As on S's site in HfS3 (space group P21/m) was studied in ML-r²SCAN+rVV10 with HSE06 band edges (remark: further charges may be stable), where its (-/0) defect level above the top of the valence band equals 1.30 eV. Within ML-r²SCAN with HSE06 band edges, Mg on Hf's site in HfMgZrTeO8 (space group Cc) (remark: further charges may be stable) is found to have a (-/0) defect level above the top of the valence band of 1.20 eV. A Li-for-Ra substitution in Ra6SnO8 (space group Fm-3m) was studied in ML-HSE (remark: further charges may be stable), where its (-/0) defect level above the top of the valence band equals 0.47 eV. Ni on Sc's site in Sc2O2Se (space group P63/mmc) was studied in ML-r²SCAN with HSE06 band edges (remark: further charges may be stable), where its (-/0) defect level above the top of the valence band equals 0.12 eV. A N-on-Mg antisite defect in Ca8ThMg4Ir2N12 (space group P-1) was studied in ML-HSE (remark: further charges may be stable), where its (-/0) defect level above the top of the valence band equals 0.88 eV. Interstitial N in SrCa2N2 (space group Pbcn) was studied in ML-r²SCAN with HSE06 band edges (remark: further charges may be stable), where its (-/0) defect level above the top of the valence band equals 1.59 eV. A Cs-on-Au antisite defect in CsAuS2 (space group P4/mbm) was studied in ML-r²SCAN with HSE06 band edges (remark: further charges may be stable), where its (-/0) defect level above the top of the valence band equals 1.18 eV. Within ML-r²SCAN with HSE06 band edges, Nb on Hf's site in Hf2N2S (space group P-3m1) (remark: further charges may be stable) is found to have a (-/0) defect level above the top of the valence band of 1.85 eV. Interstitial O in C9H9NO2 (space group P-1) was studied in ML-r²SCAN with HSE06 band edges (remark: further charges may be stable), where its (-/0) defect level above the top of the valence band equals 2.71 eV. Within ML-HSE, a vacant N site in Ba2TaN3 (space group C2/c) (remark: further charges may be stable) is found to have a (-/0) defect level above the top of the valence band of 3.02 eV. Within ML-r²SCAN+rVV10 with HSE06 band edges, a vacant Li site in LiScSe2 (space group I-42d) (remark: further charges may be stable) is found to have a (-/0) defect level above the top of the valence band of 0.78 eV. A vacant Y site in Y3AlS6 (space group Pnnm) was studied in ML-r²SCAN with HSE06 band edges (remark: further charges may be stable), where its (-/0) defect level above the top of the valence band equals 0.56 eV.